Surrogate-model predictions

Crystal	Method	Interfacial work of separation [J/m^2]
Fm-3m Cu(111) on Cmcm LaRh(010)	ML-predicted r2SCAN+rVV10	2.26
C2/m TaSb2(001) on P63/mmc Mg(0001)	ML-predicted r2SCAN+rVV10	1.78